A fitted model's guesses for possibly hypothetical materials (not simulated directly)

When Nb₅Si₃/3C-SiC(110) is calculated with ML-r2SCAN meta-GGA, the areal energy density of the interface is 2.61 J/m^2.

We ran ML-r2SCAN meta-GGA on HfN/BP(110) and found that its areal energy density of the interface is 1.70 J/m^2.

When Mo2B on 6H-SiC(000-1) is calculated with ML-r2SCAN meta-GGA, the areal energy density of the interface is 2.49 J/m^2.

When ScRu/AlGaSb₂(001) is calculated with ML-r2SCAN meta-GGA, the areal energy density of the interface is -0.33 J/m^2.

We ran ML-r2SCAN meta-GGA on HfIr3 on GaN(000-1) and found that its areal energy density of the interface is 1.58 J/m^2.

We ran ML-r2SCAN meta-GGA on Tl/Cd₂SeTe(110) and found that its areal energy density of the interface is 0.18 J/m^2.

We ran ML-r2SCAN meta-GGA on HfGe2 on GaN(0001) and found that its areal energy density of the interface is 0.56 J/m^2.

We ran ML-r2SCAN meta-GGA on Ti3Ga on InAlAs2(001) and found that its areal energy density of the interface is 0.10 J/m^2.

When Ni2Si on Cd2SeTe(110) is calculated with ML-r2SCAN meta-GGA, the areal energy density of the interface is 1.47 J/m^2.

When Ti₃Cu₄/InGaP₂(001) is calculated with ML-r2SCAN meta-GGA, the areal energy density of the interface is -0.85 J/m^2.

When AuSn on AlSb(110) is calculated with ML-r2SCAN meta-GGA, the areal energy density of the interface is 0.47 J/m^2.

We ran ML-r2SCAN meta-GGA on ZrSi/ZnO(101̄0) and found that its areal energy density of the interface is -0.88 J/m^2.